Estimated by a model fitted to DFT

ML-estimated HSE06 predicts that the Pt_Si-Cl_i pair in 3C-SiC (F-43m) has a binding energy with the Fermi level at mid-gap of 1.42 eV.
estimated HSE06 predicts that C on O's site next to interstitial Fe in monoclinic HfO2 has a stabilization energy of the pair in C_O(-1) + Fe_i(+1) → C_O–Fe_i(0) of 2.07 eV.